{"formula": "KTbS2(10-11) [R-3m]/ZrO2(001) [P4_2/nmc] stack", "xc": "ML-r2SCAN+rVV10", "shortest nearest-neighbor distance across the interface [Å]": 2.32}
{"formula": "Sr2Mg4GaSi3", "sg": "P-4", "xc": "ML-r²SCAN", "R_min at the reflectivity dip [%]": 36.7}
{"formula": "La2InSn9", "sg": "No. 123", "xc": "ML-r²SCAN", "interband imaginary permittivity ε″ at 1 eV": 82}
{"formula": "Hf6Cr14Ge3As3N2", "sg": "No. 146", "xc": "ML-r²SCAN", "interband imaginary permittivity ε″ at 0.75 eV": 36.5}
{"formula": "TaTi8", "sg": "No. 139", "xc": "ML-r²SCAN", "Debye temperature θ_D [K]": 316}
{"formula": "RbLi(NH2)2", "sg": "No. 180", "xc": "ML-r²SCAN", "ε_ion": 6.5}
{"formula": "Sc2Ti9Ag11H9", "sg": "No. 2", "xc": "ML-r²SCAN", "reflectivity at 550 nm [%]": 53.4}
{"formula": "HfSb2Te4PbS", "sg": "No. 164", "xc": "ML-r2SCAN with spin–orbit coupling", "r²SCAN bandgap including SOC [eV]": 0.22}
{"formula": "LaMgSc3Si4Sn", "sg": "No. 25", "xc": "ML-r²SCAN", "transverse sound velocity [km s⁻¹]": 3.55}
{"formula": "YRh2AlS6", "sg": "No. 15", "xc": "ML-r2SCAN+rVV10", "maximum phonon frequency [1/cm]": 470}
{"formula": "Zr7Sc2Ta8Si4Rh", "sg": "P-3", "xc": "ML-r²SCAN", "λ × ρ_0 [×10⁻¹⁶ Ω m²]": 21.7}
{"formula": "ScWRu2", "sg": "No. 123", "xc": "ML-r²SCAN", "predicted fundamental gap including spin–orbit effects [eV]": 0.00}
{"formula": "Lu3AlN2", "sg": "No. 194", "xc": "ML-r²SCAN", "bulk modulus −V(∂P/∂V) [GPa]": 125}
{"formula": "CaNbF7", "sg": "No. 11", "case": "T = 300 K", "xc": "ML-r²SCAN", "thermal-conductivity-weighted median phonon group velocity [km s⁻¹]": 2.18}
{"formula": "Zr2Ag3Ni", "sg": "No. 69", "xc": "ML-r²SCAN", "Re ε_r at 633 nm wavelength": -5.3}
{"formula": "Ba3Rh2Sn4", "sg": "No. 12", "xc": "ML-r²SCAN", "absorptive part ε_2 of the complex permittivity for 633 nm light": 12.7}